ML estimates for materials that may not exist (not calculations):

formula	symmetry	method	bulk elastic modulus [GPa]
WPd₂Co₉Ga₄	P4/mmm, No. 123	ML-r²SCAN	185
Sr₂Zn₂Fe	Fdd2, No. 43	ML-r²SCAN	34.6
Ir₂Si₂O₇	C2/m, No. 12	ML-r²SCAN	192
ZrCuNi₄Pd₈Au₂	P1, No. 1	ML-r²SCAN	176
Al35NbN36	P3m1	ML-r²SCAN	212
Mg₁₀AuBi₄	I4/m, No. 87	ML-r2SCAN+rVV10	41.8
Sc2B3N5	P21	ML-r2SCAN+D4	188
InNiNO	Pbcm	ML-r²SCAN	151